Learned estimates of DFT results for possibly hypothetical materials (not simulated directly)

Bi4Se5 (P-3m1), (0001) surface / ML-r²SCAN / surface formation energy 0.05 J m⁻²
InAuO₂ (#166), (0001) facet, from the bulk band edges / ML-r²SCAN / ionization potential 5.16 eV